ML estimates.

With ML-r²SCAN, we obtain for tetragonal B1 C1 N1 Re3 Si1 Zr4 (#139) an electronic DOS g(E_F) of 0.360 per eV per atom. With ML-PBEsol, we obtain for trigonal Bi1 In2 (#164) an electronic DOS g(E_F) of 0.451 per eV per atom.